amorphous Si76Co13Y11 oxynitride with 47% N by ML-r2SCAN (remark: a learned potential made the glass) -> static dielectric constant 8.7
O2Ni2In [Immm, no. 71], (112) facet by ML-RPBE -> RPBE ΔE_ads(*N) 0.74 eV
Pb5ZrTi4O15 [P4] by ML-r2SCAN+rVV10 -> hole effective mass m_h* 0.69 m_0
HgICl [P3m1, no. 156] by ML-HSE06 with spin-orbit coupling where it matters, averaged at 300 K -> HSE06 mean hole effective mass m_h* 1.17 m_0